{"compound": "Ga6 N8 Sc1 Y1", "space_group": "P2/c", "method": "ML-r²SCAN", "Eg (r2SCAN, no SOC) [eV]": 2.06}